ML estimates for known or invented materials (not calculations).

ML-DFT (r2SCAN) predicts that Sc13Ni7Sn8As [#5] has a Debye temperature from the first moment of the phonon density of states of 317 K.
ML-DFT (r2SCAN) gives a (11-20)-oriented surface of lithium metavanadate (LiVO3) [#161] a predicted band gap at the surface of 2.66 eV.
ML-r2SCAN+rVV10 and r2SCAN gives Ge3TeSe2 [#156] a largest piezoelectric shear constant d of 196 pC/N.
ML-DFT (r2SCAN) gives Dy2Sc2Ti4AlC3 [#38] a largest principal value of ωp of 2.41 eV.